Surrogate-model predictions

When Ce(111) on RuO2(110) (rutile structure) is calculated with surrogate r²SCAN+rVV10 (remark: this method has passed no lab check, and failed one on pairs that react), the work of separation is 5.1 J/m².
When a film of 3C-Ag(111) on tetragonal Ta<sub>2</sub>Ni(110) is calculated with surrogate r²SCAN+rVV10, the work of separation is 3.4 J/m².
We ran surrogate r²SCAN+rVV10 on a film of hexagonal TaS<sub>2</sub>(0001) on hexagonal InGaO<sub>3</sub>(0001) (remark: this method failed a lab check: work of separation) and found that its work of separation is 0.3 J/m².
We ran surrogate r²SCAN+rVV10 on a film of orthorhombic Ag<sub>3</sub>Sn(100) on rhombohedral B<sub>6</sub>As(0001) (remark: this method failed a lab check: work of separation) and found that its work of separation is 2.5 J/m².
We ran surrogate r²SCAN+rVV10 on a film of hexagonal Hf<sub>2</sub>S(0001) on orthorhombic Y<sub>3</sub>Ge<sub>5</sub>(001) and found that its work of separation is 3.5 J/m².
We ran surrogate r²SCAN+rVV10 on a film of body-centered cubic K(110) on cubic pyrochlore Ca<sub>2</sub>Ta<sub>2</sub>O<sub>7</sub>(110) (remark: this method failed a lab check: work of separation) and found that its work of separation is 0.7 J/m².
When a film of monoclinic TaAs<sub>2</sub>(10-1) on D0a Cu<sub>3</sub>Al(021) is calculated with surrogate r²SCAN+rVV10, the work of separation is 1.8 J/m².
We ran surrogate r²SCAN+rVV10 on a film of tetragonal Sn(100) on trigonal SnS<sub>2</sub>(0001) (remark: this method failed a lab check: work of separation) and found that its work of separation is 0.4 J/m².